rhombohedral ordered Zn0.5Cd0.5O (R-3m), neutral O vacancy, under oxygen-rich conditions
functional: ML-r2SCAN
defect formation energy: 2.86 eV

orthorhombic W3Bi2O12 (Pbcn), neutral O vacancy, under oxygen-rich conditions
functional: ML-r2SCAN
defect formation energy: 4.36 eV

orthorhombic Os3Tb2CaSi9 (Fmm2), neutral Tb vacancy, under terbium-rich conditions
functional: ML-r2SCAN
defect formation energy: 5.14 eV

monoclinic FeSbO3 (Cm), neutral O vacancy, under oxygen-rich conditions
functional: ML-r²SCAN+U
defect formation energy: 3.47 eV

rhombohedral Y6C3Te2 (R-3m), neutral Te vacancy, under tellurium-rich conditions
functional: ML-r2SCAN
defect formation energy: 3.52 eV

Nb3Mn2FeC (Fd-3m), neutral C vacancy, C-rich
functional: ML-r2SCAN
defect formation energy: 2.13 eV

monoclinic indium(III) telluride (P21/c), neutral In vacancy, under indium-rich conditions
functional: ML-r²SCAN+rVV10
defect formation energy: 1.96 eV

tetragonal GaCu4Pt5 (P4/mmm), neutral Pt vacancy, under platinum-rich conditions
functional: ML-r2SCAN
defect formation energy: 1.16 eV

rhombohedral CrAl3Mg2S8 (R-3m), neutral S vacancy, under sulfur-rich conditions
functional: ML-r2SCAN
defect formation energy: 3.82 eV

cubic Ni2SiGa (Fm-3m), neutral Ni vacancy, under nickel-rich conditions
functional: ML-r2SCAN
defect formation energy: 0.06 eV

Na3AsSe3 (P213), neutral Se vacancy, Se-rich
functional: ML-r2SCAN
defect formation energy: 1.92 eV

tetragonal AlRu4Ni (P4/mmm), neutral Ni vacancy, under nickel-rich conditions
functional: ML-r2SCAN
defect formation energy: 1.78 eV

Sc5MgPt6 (Immm), neutral Pt vacancy, Pt-rich
functional: ML-r2SCAN
defect formation energy: 1.98 eV

orthorhombic WCsN2 (Pbcm), neutral N vacancy, under nitrogen-rich conditions
functional: ML-r2SCAN
defect formation energy: 3.04 eV

trigonal Ag2VTi3Te2 (P3m1), neutral Te vacancy, under tellurium-rich conditions
functional: ML-r2SCAN
defect formation energy: 2.84 eV

tetragonal hafnium oxide (P42/mnm), neutral O vacancy, under oxygen-rich conditions
functional: ML-r2SCAN
defect formation energy: 7.27 eV